Estimated by a model fitted to DFT

Pm-3m MgAu(110) deposited on Pnma PdGe(101) by ML-r2SCAN+rVV10 → work of separation 2.05 J/m²
Pm-3m ZrRu(100) on P63/mmc NbSe2(0001) by ML-r2SCAN+rVV10 → work of separation 3.08 J/m²
Fm-3m PbS(100) deposited on Pnma BiF3(100) by ML-r2SCAN+rVV10 → work of separation 0.5 J/m²
Pm-3m ErMg(100) deposited on P-62m Pd2Ge(11-21) by ML-r2SCAN+rVV10 → work of separation 3.25 J/m²
Fm-3m Pt(100) on P63/mcm Zr5Si3(10-10) by ML-r2SCAN+rVV10 → work of separation 5.99 J/m²
Pm-3m VRh3(100) deposited on I4/mcm CuAl2(101) by ML-r2SCAN+rVV10 → work of separation 4.44 J/m²
Fm-3m Th(100) deposited on P6_3/mmc MoS2(0001) by ML-r2SCAN+rVV10 (remark: this method failed a lab check: work of separation) → work of separation 1.32 J/m²
Fm-3m Cu(100) on I-42d AgAlS2(110) by ML-r2SCAN+rVV10 (remark: this method failed a lab check: work of separation) → work of separation 1.31 J/m²
Fm-3m PaN(100) on F-43m LiZnN(110) by ML-r2SCAN+rVV10 (remark: this method failed a lab check: work of separation) → work of separation 2.53 J/m²
Fm-3m Cu(110) deposited on P6_222 NbGe2(10-11) by ML-r2SCAN+rVV10 → work of separation 2.89 J/m²
P6_3/mmc Ti3AlC2(0001) deposited on Im-3m Mo(100) by ML-r2SCAN+rVV10 → work of separation 4.24 J/m²
R-3m Ca2PI(0001) deposited on F-43m InP(111)A by ML-r2SCAN+rVV10 → work of separation 0.53 J/m²
I4/mcm TlInSe2(110) on P-3m1 CaZn2As2(10-11) by ML-r2SCAN+rVV10 → work of separation 0.52 J/m²
Pmmn Cu3Sn(001) deposited on Pm-3m K3OI(100) by ML-r2SCAN+rVV10 (remark: this method failed a lab check: work of separation) → work of separation 1.09 J/m²
I4/mmm Na2HgO2(001) deposited on P-3m1 Pr2O3(0001) by ML-r2SCAN+rVV10 → work of separation 0.75 J/m²
P-4m2 CdZnTe2(100) [zincblende (110)] on Ibam Ba2ZnAs2(010) by ML-r2SCAN+rVV10 → work of separation 0.53 J/m²
Fm-3m Ir2P(100) deposited on Fm-3m Cu(111) by ML-r2SCAN+rVV10 → work of separation 4.06 J/m²
P6_3/mmc Co(0001) deposited on Pm-3m TbMg(100) by ML-r2SCAN+rVV10 → work of separation 3.29 J/m²
P4_2/mnm CoF2(100) deposited on P6_3/mmc WSe2(0001) by ML-r2SCAN+rVV10 → work of separation 0.26 J/m²
P6422 TaSi2(0001) on P4/nmm NdSF(001) by ML-r2SCAN+rVV10 (remark: this method failed a lab check: work of separation) → work of separation 1.45 J/m²
Ce(001)/Ca-terminated CaSnO3(010) interface by ML-r2SCAN+rVV10 (remark: this method failed a lab check: a work of adhesion's change between two substrates) → work of separation 1.65 J/m²
P-3m1 Ti2O(0001) on I4/m Ga2Te5(121) by ML-r2SCAN+rVV10 (remark: this method failed a lab check: work of separation) → work of separation 3.19 J/m²
P6_3/mmc Mg(10-11) deposited on P6_3/mmc PdTe(10-10) by ML-r2SCAN+rVV10 → work of separation 1.6 J/m²
AgMg(110) on Si-ended RuSi(111) (caesium chloride structure) by ML-r2SCAN+rVV10 (remark: this method has passed no lab check, and failed one on pairs that react) → work of separation 2.22 J/m²